Estimated by a model fitted to DFT

We ran ML-estimated r2SCAN on C interstitial in the -1 charge state in AlAs (zinc-blende) and found that its migration barrier is 0.94 eV.

We ran ML-r2SCAN on the +1 state of interstitial Sb in ZnTe (F-43m) (zinc-blende) and found that its migration barrier is 0.6 eV.

We ran ML-HSE06 on an extra, interstitial lithium atom beside lithium in place of one hafnium atom in monoclinic HfO2 (P21/c) and found that its binding energy (positive if they attract) (between neutral defects) is 5.54 eV.

We ran surrogate HSE06 on a complex of an Al_Zr substitution and interstitial Fe in Hf0.5Zr0.5O2 in hafnia's polar orthorhombic form, with Hf and Zr in alternate (001) planes and found that its energy released by the reaction Al_Zr(0) + Fe_i(+3) → Al_Zr–Fe_i(+3) is 1.64 eV.

We ran ML-predicted HSE06 on a F_i interstitial beside a Be atom at an interstitial site in 4H-SiC (P63mc) and found that its fixed-charge binding energy for Be_i(0) + F_i(-1) → Be_i–F_i(-1) is 0.61 eV.

When Al on Sn's site next to Ca on Sn's site in rutile SnO2 is calculated with surrogate HSE06, the energy gain upon Al_Sn(-1) + Ca_Sn(-1) → Al_Sn–Ca_Sn(-2) is 0.26 eV.

When a F_i interstitial beside S on the O site in monoclinic ZrO2 is calculated with ML-predicted HSE06 (remark: shallow levels aren't counted), the ε(+1/-1) − E_V is 2.6 eV.

We ran ML-estimated HSE06 on beryllium replacing a gallium atom paired with molybdenum at a gallium site in monoclinic Ga2O3 (remark: shallow levels aren't counted) and found that its (0/-1) level measured from the valence band maximum is 3.6 eV.

We ran ML-predicted HSE06 on a complex of nitrogen in place of one oxygen atom and a fluorine atom at an interstitial site in hexagonal GeO2 and found that its binding energy (positive if they attract) (Fermi level at the host's own trapped hole's level) is 2.06 eV.

We ran surrogate HSE06 on a nearest-neighbor pair of an O_i interstitial and beryllium at a silicon site in α-quartz SiO2 (P3221) (remark: shallow levels aren't counted) and found that its transition level above valence band (+2/+1) is 0.22 eV.

When C_O–V_O pair carrying total charge +2 in HfSiO4 (zircon-type) is calculated with ML-predicted HSE06, the hopping barrier for long-range diffusion is 2.33 eV.

We ran estimated HSE06 on a nearest-neighbor pair of a F atom at an interstitial site and interstitial Al in α-Al2O3 (R-3c) (remark: shallow levels aren't counted) and found that its E_C − ε(+2/+1) is 1.73 eV.